Learned estimates of DFT results for known or invented materials:

ML-r2SCAN run on ErAu₂/SiGe (001) interface finished: interfacial energy σ = 0.63 J m⁻²
ML-r2SCAN run on RuGa/c-BN (001) interface finished: interfacial energy σ = 4.45 J m⁻²
ML-r2SCAN run on niobium monoxide/silicon (110) interface, with segregated Li finished: interfacial energy σ = -0.56 J m⁻²
ML-r2SCAN run on ZrGa2 on InGaP2(110) finished: interfacial energy σ = 0.67 J m⁻²
ML-r2SCAN run on MoB on ZnO(0001) finished: interfacial energy σ = 1.43 J m⁻²
ML-r2SCAN run on scandium trialuminide/AlGaN₂ (10-10) interface finished: interfacial energy σ = 0.51 J m⁻²
ML-r2SCAN run on ErGa3 on AlGaN2(0001) finished: interfacial energy σ = 0.83 J m⁻²
ML-r2SCAN run on barium monosilicide/4H-SiC (0001) interface finished: interfacial energy σ = 1.85 J m⁻²
ML-r2SCAN run on PtGa2 on AlGaSb2(110) finished: interfacial energy σ = 0.57 J m⁻²
ML-r2SCAN run on Zr₆FeAl₂/silicon (110) interface, with segregated Te finished: interfacial energy σ = -0.07 J m⁻²
ML-r2SCAN run on ZrVSi on InAlP2(001) finished: interfacial energy σ = -0.30 J m⁻²
ML-r2SCAN run on Hf2Ni on Ge(111) finished: interfacial energy σ = -0.14 J m⁻²